Calculated results with some random noise added

Formula & Symmetry & Case & Functional & Remark & Result \\
\hline
zincite (ZnO) & - & complex of one Zn atom in an interstitial position and the Mg_Zn substitutional defect at nearest-neighbour separation & approximate HSE06 & Mg_Zn–Zn_i(+2) has rearranged away from the named sites & neutral-state association energy 0.2 eV \\
bixbyite In2O3 & Ia-3 & Ti on the In site paired with interstitial O & approximate HSE06 & - & binding energy when E_F lies at mid-gap 0.69 eV \\